Surrogate-model predictions for possibly hypothetical materials (not first-principles results)

Ti₂Si₈O₁₃S₁₆ [P1̄] by ML-r2SCAN+rVV10 => bulk modulus B_0 22.1 GPa
Sr₅Ga₅Si [P6̄m2] by ML-r2SCAN => bulk modulus B_0 39.8 GPa
Sc₉Tl₃Os₄Ru₂O₁₅ [Pm] by ML-r2SCAN+rVV10 => bulk modulus B_0 155 GPa
Pd₂P₃Ag [P2₁] by ML-r2SCAN+rVV10 => bulk modulus B_0 132 GPa
Ga₃Ta₄ReBr₄ [P4/mmm] by ML-r2SCAN => bulk modulus B_0 37.9 GPa
Ni₁₄Ge₇Bi₂Te₄₂Rh [C222] by ML-r2SCAN+rVV10 => bulk modulus B_0 40.7 GPa
Cu2ZnSiTe3S [Cm] by ML-r2SCAN+D4 => bulk modulus B_0 63 GPa
ZrCo₈Cu [P3̄1m] by ML-r2SCAN => bulk modulus B_0 180 GPa